Note: every value here is a machine-learned estimate of the named method's result; none was calculated or measured. Some random noise has been added.

Within surrogate r2SCAN, the relaxed work of adhesion for an interface holding O impurities at 5.1e14 cm⁻² between Ir(111) and GaN(10-10) (wurtzite structure) (remark: not checked against measurements) comes to about 0.9 J/m2.
System: Cr at an interstitial site at the plane of contact between ZrSi2 and Si(110) (remark: an idealized interface); functional: surrogate r2SCAN; best-site segregation energy: -2.1 eV.
Applied to a film of In(101) on Ti5Si3(10-10) (Mn5Si3 structure) with C at a dose of 8.8e14 cm^-2 at the interface (remark: this method has passed no lab check, and failed one on pairs that react), surrogate r2SCAN+rVV10 gives the relaxed work of separation (cost per unit area of detaching the film, with the impurity on the more favourable face) as about 0.7 J/m2.
Checked the surrogate r2SCAN segregation energy (minimum dopant energy over interface sites minus its energy within the semiconductor) for interstitial B where HfGe2 (C49) meets Si(001) (remark: an idealized interface) and got -2.87 eV.
For the pairwise binding energy of an extra Co atom between lattice sites paired with substitutional Si on the Hf site at nearest-neighbour distance in HfO2 (P21/c) (remark: all defects neutral), surrogate HSE06 yields 2.5 eV.
The table lists the surrogate r2SCAN interfacial work of separation (both surfaces relaxed, impurity retained by the one that binds it more strongly) for the W(110)-on-Mo-ended Mo2B(001) (CuAl2 structure) interface carrying an amount of S equivalent to 0.44 ML (remark: not checked against measurements) as 1.51 J/m2.
Turning to N at an interstitial site where CaGe meets SiGe(001) (remark: an idealized interface), the surrogate r2SCAN dopant segregation energy (best interface site relative to the semiconductor interior, negative if the interface is preferred) amounts to -2.5 eV.
With surrogate HSE06, the defect-pair binding energy for the W-on-Ge substitution directly beside Pt substituting for Ge in SiGe (F-43m) (remark: all defects neutral) is 0.46 eV.
Result for Ca occupying one Ge site in the first coordination shell of the Li_Ge substitutional defect in SiGe (F-43m), surrogate HSE06 level, binding energy (energy released when two neutral defects form a neutral pair): 2.84 eV.
Going by surrogate HSE06, the neutral-pair binding energy (positive when the pair is more stable than its separate neutral parts) for the nearest-neighbour configuration of the Te-on-Si substitution and the Pd_i defect in silicon should be 0.3 eV.
Entry for substitutional Zr as a nearest neighbour of a single Sr atom replacing Ge in Ge: surrogate HSE06 binding energy (separated minus paired, all defects neutral) = 2.3 eV.
Modelling the Sn-on-Si substitution where BaSi meets Si(001) (remark: an idealized interface) with surrogate r2SCAN, one finds that the interface segregation energy (referenced to the dopant inside the semiconductor, negative if the best interface site attracts it) is -1.3 eV.
System: a single Sb3V defect in silicon with an extra Na atom between lattice sites attached (remark: all defects neutral); functional: surrogate HSE06; incremental interstitial binding energy: 1.48 eV.
The value we adopt for the surrogate r2SCAN+rVV10 relaxed separation work of In(101) in contact with ZrC(110) (rock salt structure) across an interface containing 2.7e14 atoms/cm² of S (remark: this method has passed no lab check, and failed one on pairs that react) is 2.09 J/m2.
Checked the surrogate HSE06 neutral complex binding energy for one Mn atom in an interstitial position directly beside a single Ag interstitial in monoclinic ZrO2 and got 0.3 eV.
